Estimates from a network trained on simulations for known or invented materials

triclinic In2GaCuSiGeP2 (P1) by ML-r2SCAN+rVV10 => effective mass of electrons 0.14 m₀
amorphous Ta58Al42 oxide by ML-r2SCAN+rVV10 (remark: a learned potential made the glass) => Young's modulus 104 GPa
CoSi2(110) contact to GaSe monolayer by ML-r2SCAN+rVV10 with HSE06 band edges (remark: this method failed a lab check) => φBn 1.0 eV
trigonal MgB16N16 (P3m1), (0001) facet by ML-r2SCAN+rVV10 => E_vac − E_VBM 4.5 eV
tetragonal Pt5Al3C4 (P4/mbm), C diffusion via vacancies, path: the easiest by ML-r2SCAN on a learned potential's paths => diffusion energy barrier 2.3 eV
monoclinic InAlCl6 (C2) by ML-r2SCAN+rVV10 => effective mass of electrons 1.1 m₀
orthorhombic Sc5Ge4 (Pnma) by ML-PBEsol => bulk resistivity at room temperature 140 μΩ-cm
monoclinic KLiAl2SeS3 (C2) by ML-GW (G₀W₀@r2SCAN) => estimated Eg 5.5 eV
orthorhombic Zn(OH)F (Pnma), at a temperature of 300 K by ML-r2SCAN+rVV10 => phonon thermal conductivity of the isotopically pure crystal 4 W m⁻¹ K⁻¹
tetragonal CaFeZnSi2 (I-4m2) by ML-r²SCAN => bare plasma frequency ωpl 2.5 eV
trigonal B2ZrF6 (P31) by ML-r2SCAN+rVV10 => G 12 GPa
fcc Pd, dilute limit of Zr doping by ML-r²SCAN => enthalpy of dissolution of the solute from its elemental form -3.7 eV
YMo2N5 (C2), (001) surface by ML-r2SCAN+rVV10 => E_vac − E_VBM 5.7 eV
cubic MgAl5O8 (F-43m) by ML-r²SCAN => bulk resistivity at room temperature 42 μΩ-cm
monoclinic Se3Ga2N4 (C2/c) by an ML model of an optimally tuned hybrid => estimated Eg 2.7 eV
triclinic C26H28CuN6O8 (P-1) by ML-HSE06 => estimated Eg 3.6 eV
amorphous Ti76P13Fe11 by ML-r²SCAN (remark: a learned potential made the glass) => density 4.9 g cm⁻³
orthorhombic RbCaHfF7 (Cmcm) by ML-r²SCAN => r2SCAN high-frequency relative permittivity 2.2
Al(110) contact to PtS2 monolayer by ML-r2SCAN+rVV10 with HSE06 band edges (remark: this method failed a lab check) => φBn 1.0 eV
RbDyO2(10-14)/Ru(0001) interface, fit 2 by ML-r2SCAN+rVV10 (remark: this method failed a lab check) => work of separation 1.3 J/m²
orthorhombic LiSc2O3 (Cmmm) by ML-r2SCAN+rVV10 => ΔHf -3.3 eV/atom
cubic PuB6 (Pm-3m), (100) facet by ML-r²SCAN => E_surf 2.6 J/m²
Ir3RhSe8Br8 (Cmmm), at 300 K by ML-r2SCAN+rVV10 => phonon thermal conductivity of the isotopically pure crystal 2.0 W m⁻¹ K⁻¹
monoclinic BaSc2F8 (C2/m) by ML-r²SCAN => estimated Eg 6.5 eV